## Ba3CaIr8 in R3m
ML-DFT (r2SCAN) results
highest plasma frequency: 2.77 eV